Si(001) contacted by Pt2Ga3, with Al segregation
functional: ML-r²SCAN with HSE06 band edges
remark: this method failed a lab check
electron barrier: 0.66 eV

Pt(001) on SiO2(100) (rutile structure)
functional: ML-r²SCAN+rVV10
remark: this method failed a lab check
work of separation: 0.41 J/m²